ML estimates for real and hypothetical materials

According to ML-r2SCAN meta-GGA, CaCo4B4 in P42/nmc has a highest spin moment in any atom-centred sphere of 0.67 μB.

According to ML-r2SCAN meta-GGA, Cr$_{3}$CuO$_{6}$ (chromium copper oxide) in Cm has a highest spin moment in any atom-centred sphere of 2.24 μB.

At the ML-r2SCAN+U level, SnSc$_{2}$O$_{2}$(V$_{2}$O$_{7}$)$_{2}$ in P2$_{1}$/c shows a highest spin moment in any atom-centred sphere of 0.76 μB.

According to ML-r2SCAN meta-GGA, the Bi-Mo-Gd compound BiMoGd$_{3}$ in I4mm has a highest spin moment in any atom-centred sphere of 7.14 μB.

According to ML-r2SCAN meta-GGA, the Co-Ir-Ga compound CoIr$_{5}$Ga$_{4}$ in P$\bar{3}$m1 has a highest spin moment in any atom-centred sphere of 2.15 μB.

At the ML-r2SCAN meta-GGA level, Pa$_{2}$Mn$_{3}$Si$_{5}$ (protactinium manganese silicide) in P4/mnc shows a highest spin moment in any atom-centred sphere of 2.26 μB.

At the ML-r2SCAN meta-GGA level, Cu$_{2}$MnGeO$_{4}$ in Pccm shows a highest spin moment in any atom-centred sphere of 4.17 μB.

According to ML-r2SCAN meta-GGA, the Np-Zr-Al compound NpZr$_{4}$Al$_{8}$ in I4/mmm has a highest spin moment in any atom-centred sphere of 3.46 μB.

At the ML-r2SCAN meta-GGA level, Ba$_{2}$Cr$_{3}$GaAg$_{4}$O$_{15}$ in P3 shows a highest spin moment in any atom-centred sphere of 0.57 μB.

According to ML-r2SCAN meta-GGA, Zn2NiAlS4 in C2 has a highest spin moment in any atom-centred sphere of 1.08 μB.

At the ML-r2SCAN+rVV10 level, La$_{2}$NiSb (lanthanum nickel antimonide) in Pnma shows a highest spin moment in any atom-centred sphere of 0.12 μB.

At the ML-r2SCAN meta-GGA level, IrRhSe$_{2}$ (iridium rhodium selenide) in P$\bar{3}$m1 shows a highest spin moment in any atom-centred sphere of 0.45 μB.